a-BaTiO3 on a GaN substrate; ML-r2SCAN with hybrid band edges (remark: a learned potential made the glass; this method failed a lab check); CBO (BaTiO3 relative to GaN) 1.8 eV